These calculated values have been blurred a little, so none is exact

Crystal & Symmetry & Case & Functional & Location of ε(0/-2) above the valence band edge [eV] \\
\hline
monoclinic HfO2 & P21/c & Sc_Hf-Cu_i pair & approximate HSE06 & 5.1 \\